Estimates for ideal, clean interfaces

| Formula | Method | Remark | Work of separation [J/m²] |
|---|---|---|---|
| platinum (111)/Al-terminated 211 MAX-structured vanadium aluminum carbide (0001) | ML-estimated r2SCAN+rVV10 | this method has passed no lab check, and failed one on pairs that react | 5.1 |
| film of Ba2Nb5O9 (001) [P4/mmm] on zinc gallate (100) [Fd-3m] | ML-estimated r2SCAN+rVV10 | this method failed a lab check: work of separation | 2.1 |